- titanium nickel tin (100) (F-43m)/zinc telluride (100) (F-43m) interface: ML-r²SCAN+rVV10 (remark: this method failed a lab check) interfacial work of separation 1.90 J/m^2
- copper niobium selenide (110) (P-43m)/lanthanum gallate (110) (Pnma) interface: ML-r²SCAN+rVV10 (remark: this method failed a lab check) interfacial work of separation 0.97 J/m^2
- copper aluminum disulfide (101) (I-42d)/silicon nitride (10-10) (P31c) interface: ML-r²SCAN+rVV10 (remark: this method failed a lab check) interfacial work of separation 1.63 J/m^2
- Im-3m Mo(110) on P-62m Pd2Si(11-21): ML-r²SCAN+rVV10 (remark: this method failed a lab check) interfacial work of separation 4.12 J/m^2
- F-43m BP(110) on Pm-3m NdCd(100): ML-r²SCAN+rVV10 (remark: this method failed a lab check) interfacial work of separation 2.64 J/m^2
- titanium diantimonide (112) (I4/mcm)/Ta4AlC3(0001) (P63/mmc) interface: ML-r²SCAN+rVV10 (remark: this method failed a lab check) interfacial work of separation 3.04 J/m^2
- tungsten diphosphide (010) (Cmc21)/sodium chloride (100) (Fm-3m) interface: ML-r²SCAN+rVV10 (remark: this method failed a lab check) interfacial work of separation 0.23 J/m^2
- gadolinium scandate (001) (Pnma)/PtIn2(111) (Fm-3m) interface, lattice match 3: ML-r²SCAN+rVV10 (remark: this method failed a lab check) interfacial work of separation 1.06 J/m^2
- Pd2B(110) (Pnnm)/copper indium sulfide (101) (I-42d) interface: ML-r²SCAN+rVV10 (remark: this method failed a lab check) interfacial work of separation 1.43 J/m^2
- indium monoselenide (0001) (P63/mmc)/Ir3Si4(100) (Pnma) interface: ML-r²SCAN+rVV10 (remark: this method failed a lab check) interfacial work of separation 0.67 J/m^2
- potassium fluoride (100) (Fm-3m)/bismuth dioxide (100) (C2/c) interface: ML-r²SCAN+rVV10 (remark: this method failed a lab check) interfacial work of separation 0.37 J/m^2
- molybdenum disulfide (0001) (P63/mmc)/Y3TaO7(110) (C2221) interface, lattice match 2: ML-r²SCAN+rVV10 (remark: this method failed a lab check) interfacial work of separation 0.45 J/m^2
- I4/mmm Pt2Si(112) on Im-3m Mo(100), fit 2: ML-r²SCAN+rVV10 (remark: this method failed a lab check) interfacial work of separation 4.18 J/m^2
- strontium oxide (100) (Fm-3m)/lead fluorobromide (001) (P4/nmm) interface: ML-r²SCAN+rVV10 (remark: this method failed a lab check) interfacial work of separation 0.30 J/m^2
- Ni3Sn4(001) (C2/m)/AgLaOS(001) (P4/nmm) interface: ML-r²SCAN+rVV10 (remark: this method failed a lab check) interfacial work of separation 1.54 J/m^2
- cesium(100) (Im-3m)/magnesium tungstate (010) (P2/c) interface: ML-r²SCAN+rVV10 (remark: this method failed a lab check) interfacial work of separation 0.53 J/m^2
- silver chloride (100) (Fm-3m)/YCuS2(100) (Pnma) interface: ML-r²SCAN+rVV10 (remark: this method failed a lab check) interfacial work of separation 0.80 J/m^2
- P-4m2 AlInAs2(100) [zincblende (110)] on P6/mmm TaB2(10-12): ML-r²SCAN+rVV10 (remark: this method failed a lab check) interfacial work of separation 2.27 J/m^2
- R-3c Al2O3(01-12) on Cmcm SnSe(010): ML-r²SCAN+rVV10 (remark: this method failed a lab check) interfacial work of separation 0.52 J/m^2
- P312 SrGeTeO6(0001) on R-3m La2GeI2(0001): ML-r²SCAN+rVV10 (remark: this method failed a lab check) interfacial work of separation 0.23 J/m^2
- P63mc InN(11-20) on I41/a SrMoO4(001): ML-r²SCAN+rVV10 (remark: this method failed a lab check) interfacial work of separation 1.08 J/m^2
- I-4 Cu2ZnSnSe4(100) on I222 Ag2BaSnSe4(100), fit 2: ML-r²SCAN+rVV10 (remark: this method failed a lab check) interfacial work of separation 0.80 J/m^2
- copper scandium oxide (11-22) (P63/mmc)/strontium selenide (100) (Fm-3m) interface: ML-r²SCAN+rVV10 (remark: this method failed a lab check) interfacial work of separation 1.02 J/m^2
- niobium phosphide (103) (I41md)/barium telluride (100) (Fm-3m) interface: ML-r²SCAN+rVV10 (remark: this method failed a lab check) interfacial work of separation 0.73 J/m^2